Task: estimate the ML-HSE06 result for non-crystalline Si0.83Ta0.17O1.76N0.22 (remark: a learned potential made the glass).
Answer: estimated E_gap (incl. tail states) 3.95 eV